ML estimates (not first-principles results).

When amorphous Si90Ti7Sc3 oxynitride with 10% N is calculated with ML-DFT-HSE06 (remark: a learned potential made the glass), the estimated electronic gap counting tail states is 3.93 eV.
When amorphous Si0.1As0.19Te0.43Se0.28 is calculated with ML-DFT-HSE06 (remark: a learned potential made the glass), the estimated gap without tail states is 1.70 eV.